Estimated by a model fitted to DFT

cubic LaPt2(110)/rhombohedral Ba3As2O8(01-12) junction | ML-predicted r²SCAN+rVV10 (remark: this method failed a lab check: work of separation) | work of separation W_sep: 1.3 J/m2
face-centered cubic Ni(111)/cubic ScPd3(100) junction | ML-predicted r²SCAN+rVV10 | work of separation W_sep: 3.9 J/m2
hexagonal MoC(10-10)/rhombohedral BaGeF6(11-20) junction | ML-predicted r²SCAN+rVV10 (remark: this method failed a lab check: work of separation) | work of separation W_sep: 0.5 J/m2
monoclinic Ni3Sn4(100)/orthorhombic Pb3O4(110) junction | ML-predicted r²SCAN+rVV10 (remark: this method failed a lab check: work of separation) | work of separation W_sep: 1.3 J/m2
rhombohedral Bi(0001)/Cu3Au-type NbIr3(110) junction | ML-predicted r²SCAN+rVV10 | work of separation W_sep: 3 J/m2
Pm-3m LaPd3(100) on P21/m Ir4Si5(001) | ML-predicted r²SCAN+rVV10 | work of separation W_sep: 4.1 J/m2
L12 NbRh3(110)/monoclinic ZrTe3(10-1) junction | ML-predicted r²SCAN+rVV10 | work of separation W_sep: 2.8 J/m2
R-3m LiPb(11-20) on P-62m TaN(10-10) | ML-predicted r²SCAN+rVV10 | work of separation W_sep: 2.5 J/m2
orthorhombic SiS2(110)/cubic CuBr(110) junction | ML-predicted r²SCAN+rVV10 | work of separation W_sep: 0.2 J/m2
P4/mmm FePt(001) on Pnma SnSe(100) | ML-predicted r²SCAN+rVV10 (remark: this method failed a lab check: work of separation) | work of separation W_sep: 2 J/m2
orthorhombic YCuS2(100)/cubic CsCl(110) junction | ML-predicted r²SCAN+rVV10 | work of separation W_sep: 0.4 J/m2
hexagonal NiSb(0001)/rhombohedral ZrCl2(0001) junction | ML-predicted r²SCAN+rVV10 (remark: this method failed a lab check: work of separation) | work of separation W_sep: 0.6 J/m2